Estimates, from a fitted model

Columns: ML-estimated shear sound velocity [km/s]; ML-estimated point of fusion [K]; ML-estimated Young's modulus [GPa]; ML-estimated bulk modulus [GPa]
Ba0.42Ni4Sb5.98Sn6.02: 2.44 1000 116 86
Mg2.4Zn0.6Sb2: 2.04 1200 45.8 41.0
Ca2.99Mg0.01Fe1.92Ga0.08Si3S12: 2.85 1300 60 51
Ba0.08K0.92Co2As2: 2.32 1300 76 49.9
Ti2WS: 3.27 2100 241 190
Y6SO12 [R-3]: 3.62 2200 170 152
Pd4C: 2.09 1400 133 176
CoBiSeO: 1.97 1200 84 73